Machine-learning estimates, not calculations

ZnTe (F-43m), Re migration by the interstitial mechanism, zinc-blende, charge +3 by estimated HSE06 → energy barrier for diffusion (excluding formation) 1.11 eV